Surrogate-model predictions

Task: estimate the estimated r²SCAN+rVV10 result for the orthorhombic PdGe(111)/rhombohedral LiPb(11-20) interface.
Answer: separation work 1.61 J m⁻²

Task: estimate the estimated r²SCAN+rVV10 result for CuAu(101) on MgF2(110) (rutile structure) (remark: this method failed a lab check: a work of adhesion's change between two substrates).
Answer: ideal work of separation (W_sep) 0.56 J m⁻²

Task: estimate the estimated r²SCAN+rVV10 result for the tetragonal BaO2(001)/tetragonal BaTe3(001) interface.
Answer: separation work 0.25 J m⁻²

Q: What does estimated r²SCAN+rVV10 give for Fd-3m HfMo2(111) on Pm-3m LaZn(110)?
A: The separation work is 3.44 J m⁻².

Q: What does estimated r²SCAN+rVV10 give for P-4m2 Si3Ge(210) [diamond structure (310)] on Fm-3m CaS(100)?
A: The separation work is 0.65 J m⁻².

Task: estimate the estimated r²SCAN+rVV10 result for the hexagonal Be(0001)/cubic Mo(111) interface.
Answer: separation work 4.23 J m⁻²

Q: What does estimated r²SCAN+rVV10 give for the orthorhombic V6Si5(011)/cubic YRh2(110) interface?
A: The separation work is 4.24 J m⁻².

Task: estimate the estimated r²SCAN+rVV10 result for the orthorhombic ScGe(010)/orthorhombic YScO3(100) interface (remark: this method failed a lab check: work of separation).
Answer: separation work 1.57 J m⁻²

Task: estimate the estimated r²SCAN+rVV10 result for Fm-3m TaN(100) on R-3m NaHF2(11-20) (remark: this method failed a lab check: work of separation).
Answer: separation work 0.63 J m⁻²

Task: estimate the estimated r²SCAN+rVV10 result for Cu(111)/Pd2Si(11−21) (remark: this method has passed no lab check, and failed one on pairs that react).
Answer: ideal work of separation (W_sep) 2.85 J m⁻²

Task: estimate the estimated r²SCAN+rVV10 result for the tetragonal MnIr(112)/tetragonal Gd2BiO2(001) interface.
Answer: separation work 3.09 J m⁻²

Task: estimate the estimated r²SCAN+rVV10 result for the rhombohedral CrI3(0001)/rhombohedral RbErO2(0001) interface.
Answer: separation work 0.28 J m⁻²

Q: What does estimated r²SCAN+rVV10 give for the hexagonal Li3As(10-10)/rhombohedral KErS2(10-14) interface?
A: The separation work is 0.59 J m⁻².

Task: estimate the estimated r²SCAN+rVV10 result for the cubic Nb(110)/orthorhombic FeSe2(101) interface (remark: this method failed a lab check: work of separation).
Answer: separation work 3.06 J m⁻²

Q: What does estimated r²SCAN+rVV10 give for the cubic SrPd2(111)/orthorhombic SrCaGe(001) interface (remark: this method failed a lab check: work of separation)?
A: The separation work is 1.61 J m⁻².

Task: estimate the estimated r²SCAN+rVV10 result for the hexagonal C(0001)/cubic TbTe(100) interface.
Answer: separation work 0.17 J m⁻²

Task: estimate the estimated r²SCAN+rVV10 result for P-6m2 LiPd(10-11) on P42/mnm Ti2N(110).
Answer: separation work 3.04 J m⁻²

Q: What does estimated r²SCAN+rVV10 give for the cubic Cu2O(111)/hexagonal Al5C3N(0001) interface?
A: The separation work is 1.28 J m⁻².

Q: What does estimated r²SCAN+rVV10 give for the cubic PdSb2(110)/cubic CoSb3(110) interface (remark: this method failed a lab check: work of separation)?
A: The separation work is 1.73 J m⁻².

Q: What does estimated r²SCAN+rVV10 give for the orthorhombic RuB2(001)/tetragonal XeF2(101) interface (remark: this method failed a lab check: work of separation)?
A: The separation work is 2.55 J m⁻².

Q: What does estimated r²SCAN+rVV10 give for the tetragonal CoPt(100)/hexagonal BaAg5(11-21) interface?
A: The separation work is 2.63 J m⁻².

Task: estimate the estimated r²SCAN+rVV10 result for In(101) on CeO2(110) (fluorite structure) (remark: this method failed a lab check: a work of adhesion's change between two substrates).
Answer: ideal work of separation (W_sep) 1.28 J m⁻²

Q: What does estimated r²SCAN+rVV10 give for the cubic ScPt(111)/cubic ThRh3(100) interface?
A: The separation work is 4.2 J m⁻².

Q: What does estimated r²SCAN+rVV10 give for the monoclinic NbAs2(001)/cubic Si(111) interface (remark: this method failed a lab check: work of separation)?
A: The separation work is 2.71 J m⁻².